Q: What does ML-HSE06 with spin–orbit coupling give for the AlP0.25As0.75/Al0.625Ga0.375As0.375Sb0.625 heterojunction on GaAs(001) (remark: this method failed a lab check)?
A: The hole barrier from the first layer into the second is -1.23 eV.

Task: estimate the ML-r²SCAN+rVV10 result for BiIn2O5 [P1].
Answer: energy of formation -1.56 eV/atom

Q: What does ML-r²SCAN with HSE06 band edges give for the VGe2/Si (111) metal-semiconductor junction (remark: this method failed a lab check)?
A: The electron barrier is 0.51 eV.

Q: What does ML-r²SCAN give for a (0001)-oriented C2FeTi6 surface [P-3m1]?
A: The work function is 4.40 eV.

Q: What does ML-DD-RSH-CAM give for a vacancy on the sulfur sublattice in As2Ge2S6 [Pc] (remark: further charges may be stable)?
A: The transition level above valence band (0/-1) is 2.32 eV.

Q: What does ML-r²SCAN with HSE06 band edges give for an oxygen substitutional on fluorine in cesium hexafluoroplatinate(IV) (Cs2PtF6) [P-3m1] (remark: further charges may be stable)?
A: The transition level above valence band (+1/0) is 0.78 eV.

Q: What does ML-r²SCAN give for Pb2Cu(ScO3)2 [P21/c]?
A: The hole mass is 3.12 m_e.

Task: estimate the ML-r²SCAN+rVV10 result for amorphous B2O3-doped ZnO (22 mol% B2O3) (remark: a learned potential made the glass).
Answer: density 4.36 g/cm³

Task: estimate the ML-r²SCAN+U result for the (010) surface of KSr2OsO5 [Immm] (from the bulk band edges).
Answer: ionization energy 3.36 eV

Task: estimate the ML-DD-RSH-CAM result for In on Cd's site in Ag2CdPbSeS3 [Cm] (remark: further charges may be stable).
Answer: transition level above valence band (+1/0) 0.84 eV

Q: What does ML-r²SCAN+rVV10 give for Ni (111) in contact with LaGaO3 (120) (orthorhombic perovskite type) (remark: this method failed a lab check)?
A: The work of separation is 1.51 J/m².

Task: estimate the ML-r²SCAN+rVV10 with HSE06 band edges result for CdZnTe2 (112) [zincblende (110)] covered by Li2O (111).
Answer: valence offset (film less substrate) -0.45 eV

Q: What does ML-r²SCAN+rVV10 with HSE06 band edges give for Mg (0001) in contact with LiTaO3 (10−10) (lithium niobate type)?
A: The electron barrier is 0.51 eV.

Q: What does ML-HSE06+D3 give for Cu3K3S7Th2 [Cmcm]?
A: The predicted band gap is 2.36 eV.

Q: What does ML-r²SCAN with HSE06 band edges give for a gallium substitutional on hafnium in ordered Hf0.5Zr0.5O2 [Cmmm] (remark: further charges may be stable)?
A: The transition level above valence band (0/-1) is 0.74 eV.

Task: estimate the ML-r²SCAN result for Ca5Au3 on Si(001).
Answer: interface energy 0.12 J/m²